Estimates from a network trained on simulations for real and hypothetical materials.

ML-r2SCAN meta-GGA gives the Ti$_{3}$AlC$_{2}$/β-Ga$_{2}$O$_{3}$($\bar{2}$01) interface an interface energy of -4.0 J/m².
ML-r2SCAN meta-GGA gives the LaIr$_{5}$/InGaP$_{2}$(001) interface an interface energy of -0.9 J/m².
ML-r2SCAN meta-GGA predicts that the Ti$_{2}$N/SiGe(110) interface has an interface energy of 1.1 J/m².
ML-r2SCAN meta-GGA gives the GdSi/3C-SiC(001) interface an interface energy of 1.9 J/m².
ML-r2SCAN meta-GGA predicts that the Pd$_{2}$B/diamond(111) interface has an interface energy of 3.6 J/m².
ML-r2SCAN meta-GGA predicts that the PtSn/AlGaN$_{2}$(0001) interface has an interface energy of 1.7 J/m².
ML-r2SCAN meta-GGA gives the LaTe/AlSb(110) interface an interface energy of 0.1 J/m².
ML-r2SCAN meta-GGA gives the YRh$_{5}$/InAlAs$_{2}$(001) interface an interface energy of -0.7 J/m².